Rough figures, taken from calculations and perturbed at random.

When a pair made of a titanium dopant on a silicon site and fluorine at an interstitial site in 4H-carborundum (P6₃mc, hexagonal) is treated with approximate HSE06 hybrid DFT, the binding energy of the complex for neutral pair from neutral constituents (energy released on pairing) is about 0.89 eV.
If you need the metastable charge-state transition level (0/+) referenced to the VBM for a pair made of a germanium dopant on an aluminum site and a scandium dopant on an aluminum site in aluminium nitride (AlN), approximate r2SCAN meta-GGA gives 3.97 eV.
For the VBO (Ge₀.₈₇₅Sn₀.₁₂₅ − In₀.₃₁₂₅Ga₀.₆₈₇₅P) of a GeSn (Sn content 12.5%)/InGaP (In content 31.25%) heterostructure, (110) orientation, at the in-plane lattice constant of GaAs, approximate HSE06 + spin-orbit coupling yields 1.1 eV.
For LaAl0.5Sc0.5O3/NaTa0.5Nb0.5O3 on NaTa0.5Nb0.5O3(001), the approximate dielectric-dependent hybrid + spin-orbit coupling VBO (LaAl₀.₅Sc₀.₅O₃ − NaTa₀.₅Nb₀.₅O₃) is 0.04 eV.
Next is a pair made of a carbon dopant on an oxygen site and a fluorine dopant on an oxygen site in alpha-quartz silicon dioxide (P3₂21, trigonal) (remark: C_O–F_O(+1) has rearranged away from the named sites; C_O–F_O(0) has rearranged away from the named sites), where approximate r2SCAN meta-GGA puts the charge-state transition level (0/+) referenced to the VBM at about 0.90 eV.
For the segregation energy from bulk GaAs of Bi in place of As at the interface of In0.25Ga0.75As on GaAs(001) (1.56×10¹⁴ per cm²), approximate HSE06 hybrid DFT yields about 0.06 eV.
Turning to a pair made of a scandium dopant on a hafnium site and a tungsten dopant on a hafnium site in monoclinic hafnium dioxide (remark: some electrons of W_Hf(-3) may be the host's own), the approximate HSE06 hybrid DFT binding energy of the complex for E_F at the CBM (energy released on pairing) amounts to about -0.41 eV.
Turning to a pair made of an arsenic dopant on a germanium site and a missing germanium atom in rutile germanium oxide (P4₂/mnm, tetragonal) (remark: the host may rearrange around As_Ge–v_Ge(0); As_Ge–v_Ge can rearrange into a lower defect; v_Ge(0) can rearrange into a lower defect; the host may rearrange around v_Ge(0); v_Ge can rearrange into a lower defect), the approximate HSE06 hybrid DFT binding energy of the complex for neutral pair from neutral constituents (energy released on pairing) amounts to 3.0 eV.
In the case of a pair made of a carbon dopant on a boron site and a sulfur dopant on a nitrogen site in boron nitride (BN) (F4̄3m, cubic) (remark: C_B–S_N(-2) can rearrange into a lower defect; C_B–S_N(-2) has rearranged away from the named sites; C_B–S_N can rearrange into a lower defect), the metastable charge-state transition level (2-/-) referenced to the VBM from approximate HSE06 hybrid DFT is about 5.49 eV.
Applied to migration of the chromium interstitial in monoclinic hafnium dioxide (charge state +3, unpaired electrons: 3), approximate r2SCAN meta-GGA gives the migration energy barrier along the [1 0 1] direction as about 2.2 eV.
The approximate HSE06 + spin-orbit coupling number for the CBO (GaSb − In₀.₂₅Al₀.₇₅Sb) of an InAlSb (In content 25%)/GaSb heterostructure, (110) orientation, at the in-plane lattice constant of GaSb is about -0.18 eV.
Method: approximate r2SCAN meta-GGA; property: E_seg per defect; structure: a Σ5(310) Cu grain boundary with C at interstitial site 1 and O at the loose substitutional site; value: about -0.37 eV.
Next is Ge solute in Co at 700 K, where approximate r2SCAN meta-GGA puts the ΔG_seg at grain boundaries at about -0.5 eV.
